Machine-learning estimates, not calculations

cubic ZnGa2O4(100) with a hexagonal WN(10-10) overlayer by ML-r2SCAN+rVV10 (remark: this method failed a lab check: work of separation) => work of separation per unit area 1.86 J m-2
Pt(111)/C40-structured TaSi2(0001) interface by ML-r2SCAN+rVV10 (remark: this method has passed no lab check, and failed one on pairs that react) => interface separation energy 4.52 J m-2